Properties predicted by machine learning for materials that may not exist (not first-principles results)

Calculations on glassy antimony-selenium-sulfur (38 at.% Sb, 26 at.% Se and 36 at.% S) with ML-r²SCAN+rVV10 (remark: a learned potential made the glass) yield a density of 4.53 g/cm3.